ML-r²SCAN gives NaInCr2O8·2H2O (space group C2/m) a K0 of 42.1 GPa.
ML-r²SCAN predicts that a largely disordered AlTl gate electrode on ZrO2 (remark: a learned potential made the glass) has an unrelaxed work of adhesion of 1.46 J m⁻².
ML-r²SCAN gives Ca2ZrO4 (space group Fddd) (at 300 K) a lattice thermal conductivity without isotope scattering of 5.2 W/m-K.
ML-HSE06 predicts that amorphous Ge23Ga15Si7Te55 (remark: a learned potential made the glass) has an estimated E_gap (excl. tail states) of 1.48 eV.
ML-r²SCAN gives Nd2Si3O9 (space group P63/mcm) an E_form of -3.29 eV atom⁻¹.
ML-r²SCAN predicts that neutral V_N in Si16C15N (space group I-43m) (N-rich) has a defect formation enthalpy ΔHf of 3.55 eV.
ML-HSE06 gives amorphous Ge14Te11Si7Se68 (remark: a learned potential made the glass) an estimated E_gap (excl. tail states) of 2.20 eV.
ML-r2SCAN+rVV10 predicts that Ag3VSe4 (space group P-43m) has a κL (avg., isotopically pure, 300 K, r2SCAN-BTE) of 1.28 W/m-K.
ML-HSE06 predicts that Al on Si's site in V2RuSi6 (space group Cccm) (remark: further charges may be stable) has a trap level Et − Ev (0/-1) of 0.03 eV.
ML-r²SCAN predicts that Ca2MoO5 (space group P2_1/c) has an elastic shear modulus of 43.1 GPa.
ML-HSE06 predicts that the (104) surface of Ba3O2Te (space group I4/mmm) (from the bulk band edges) has an ionization energy of 3.74 eV.
ML-r²SCAN predicts that a dilute W solute in Pd (space group I-43m) has a solution energy relative to the elemental solute of -0.92 eV.
ML-r²SCAN predicts that the HfNi (210) surface (space group Pm-3m) has a WF of 3.79 eV.
ML-HSE06 gives Sn4V2O13 (space group Cm) an estimated energy band gap of 3.37 eV.
ML-r2SCAN+rVV10 with HSE06 band edges predicts that TiAl(101) on LiYF4(112) (scheelite structure) has an n-type Schottky barrier of 3.41 eV.
ML-r2SCAN+rVV10 gives the PdH2TeO6 (012) surface (space group P1) an ionization energy of 7.28 eV.